Output of a DFT surrogate for real and hypothetical materials.

Formula  Space group  System  Theory  Remark  Result
Ca<sub>6</sub>SiBi<sub>2</sub>  P-62m  -  ML-PBEsol  -  predicted electronic band gap 0.00 eV
Ti2O3(SO4)  C2/c  -  ML-HSE06  -  predicted electronic band gap 4.00 eV
TiFe on AlGaN2(000-1)  -  -  ML-r²SCAN  -  interface energy per unit area 0.85 J m⁻²
MgRu<sub>2</sub>O<sub>5</sub>  Pbcn  -  ML-G0W0 with spin-orbit coupling  -  predicted electronic band gap 1.09 eV
C<sub>18</sub>H<sub>11</sub>BF<sub>2</sub>N<sub>2</sub>O<sub>2</sub>  P2<sub>1</sub>  -  ML-r²SCAN+rVV10  -  electron effective mass m* 5.8 mₑ
ZrIr2 on ZnSe(110)  -  -  ML-r²SCAN  -  interface energy per unit area 0.77 J m⁻²
MgAlFeAgTe<sub>4</sub>  P222  -  ML-r²SCAN  -  G-modulus 14.5 GPa
Y<sub>6</sub>ZnSn<sub>2</sub>  P3m1  -  ML-r²SCAN  -  plasma frequency ω<sub>p</sub> 1.61 eV
YNiAs<sub>2</sub>  P4/nmm  -  ML-r²SCAN  -  average linear thermal expansivity at T = 300 K 14.0 10⁻⁶/K
Na<sub>2</sub>MgGa<sub>3</sub>F<sub>12</sub>  P-1  -  ML-HSE06  -  predicted electronic band gap 0.00 eV
rutile RuO<sub>2</sub> (101) on top of CsCl-type YbIn (100), coincidence cell 2  -  -  ML-r²SCAN+rVV10  this method failed a lab check  separation work 4.11 J m⁻²
monolayer phosphorene on 1T-TaSe2  -  -  ML-r²SCAN+rVV10  -  unrelaxed work of separation W<sub>sep</sub> 0.30 J m⁻²
Ca5MnO6  C2/m  -  ML-r²SCAN+U and HSE06  -  low-frequency dielectric constant 19.5
Ga<sub>2</sub>Al<sub>2</sub>GeO<sub>8</sub>  C2/m  -  ML-r²SCAN  -  mean κ<sub>lat</sub> at 300 K with no phonon–isotope scattering (r2SCAN phonon BTE) 22.8 W m⁻¹ K⁻¹
Sr<sub>3</sub>BPON<sub>4</sub>  P2<sub>1</sub>  -  ML-HSE06  -  predicted electronic band gap 3.86 eV
Cu (111) on a BaSO<sub>4</sub> (100) (baryte type) substrate  -  -  ML-r²SCAN+rVV10 with HSE06 band edges  -  electron injection barrier 3.33 eV
ScYN2  Pmc21  Sc migration by the vacancy mechanism, charge: 3, path: the easiest  ML-r²SCAN on a learned potential's paths  -  diffusion barrier 2.13 eV
Au<sub>3</sub>Sn  I4/mmm  -  ML-r²SCAN  without LO-TO splitting  maximum zone-center phonon frequency (no LO-TO splitting) 132 cm⁻¹
amorphous (SiO<sub>2</sub>)<sub>0.503</sub>(TiO<sub>2</sub>)<sub>0.45</sub>(Sc<sub>2</sub>O<sub>3</sub>)<sub>0.047</sub>  -  -  an ML model of a learned potential  -  density 3.00 g/cm^3
AlGaAs<sub>2</sub> (001)–VPd<sub>2</sub> interface  -  -  ML-r²SCAN with HSE06 band edges  this method failed a lab check  electron injection barrier 0.96 eV
C<sub>14</sub>H<sub>12</sub>BClN<sub>2</sub>O<sub>2</sub>  C2/m  -  ML-HSE06  -  predicted electronic band gap 3.38 eV
hexagonal Cr<sub>2</sub>AlC (0001) contact to orthorhombic InBr (010)  -  -  ML-r²SCAN+rVV10 with HSE06 band edges  this method failed a lab check  electron injection barrier 0.52 eV
Mg8SbAs7  F-43m  neutral As vacancy, As-rich  ML-r²SCAN+rVV10  -  defect formation energy 2.16 eV
cubic AlP (110) deposited on orthorhombic GeSe (100)  -  -  ML-r²SCAN+rVV10 with HSE06 band edges  -  valence band offset (AlP relative to GeSe) -0.75 eV